Calculated results with some random noise added

compound; symmetry; system; method; remark; binding energy (positive if they attract) (Fermi level at the conduction band's bottom) [eV]
α-Al₂O₃; R-3c; (Hf_Al–C_O) defect complex; approximate HSE06; "C_O–Hf_Al(-3) has rearranged away from the named sites; the host may rearrange around C_O–Hf_Al(-3); some electrons of Hf_Al(-2) may be the host's own"; 0